Estimated by a model fitted to DFT

ML-r2SCAN+rVV10 run on NbAu₂(112̄0) [P6/mmm]/Cs₂S₃(110) [Cmc2₁] interface (remark: this method failed a lab check: work of separation) finished: work of separation = 1.15 J/m²
ML-r2SCAN+rVV10 run on Au(110) [Fm3̄m]/Ni₃Si(110) [Pm3̄m] interface finished: work of separation = 3.52 J/m²
ML-r2SCAN+rVV10 run on Ba₃In₂O₆(001) [I4/mmm]/CoF₂(100) [P4₂/mnm] interface finished: work of separation = 0.72 J/m²
ML-r2SCAN+rVV10 run on P63/mmc Ti2InN(0001) on I4/mmm Mn2Au(110) finished: work of separation = 3.69 J/m²
ML-r2SCAN+rVV10 run on LaSe(100) [Fm3̄m]/PdGa(100) [P2₁3] interface finished: work of separation = 1.6 J/m²
ML-r2SCAN+rVV10 run on Pmmn RuB2(100) on F-43m GaAs(111)A (remark: this method failed a lab check: work of separation) finished: work of separation = 1.59 J/m²
ML-r2SCAN+rVV10 run on Nb₅B₆(010) [Cmmm]/MoGe₂(001) [Pnma] interface finished: work of separation = 4.37 J/m²
ML-r2SCAN+rVV10 run on MgB₂(0001) [P6/mmm]/TlCl(110) [Pm3̄m] interface (remark: this method failed a lab check: work of separation) finished: work of separation = 0.72 J/m²